Output of a DFT surrogate for possibly hypothetical materials (not first-principles results)

When tetragonal LiBS2 in I-42d is calculated with ML-r²SCAN, the electronic permittivity by r2SCAN is 5.12.
When cubic K2CsAgF6 in Fm-3m is calculated with ML-HSE, the electronic permittivity is 2.38.
When orthorhombic TlAu3S2 in Ima2 is calculated with ML-r²SCAN, the electronic permittivity by r2SCAN is 9.3.
We ran ML-r2SCAN and r2SCAN+rVV10 on tetragonal K2AgAuCl6 in I4/mmm and found that its electronic permittivity is 8.7.
We ran ML-r²SCAN on trigonal ScSiSe3 in P-31m and found that its electronic permittivity by r2SCAN is 7.02.
When Sr2Tc2Bi2MoO14 in Cm is calculated with ML-r²SCAN, the electronic permittivity is 5.59.
When trigonal TlNbCeO6 in P3 is calculated with ML-HSE, the electronic permittivity is 5.63.
We ran ML-r2SCAN and r2SCAN+rVV10 on hexagonal Ag2Sn4Te3Au6S6 in P-62m and found that its electronic permittivity is 12.4.